{"compound": "amorphous 47.2Bi2O3-40BaO-12.8Sc2O3 (mol%)", "method": "ML-r²SCAN+rVV10", "remark": "a learned potential made the glass", "ΔE_f [eV/atom]": -2.06}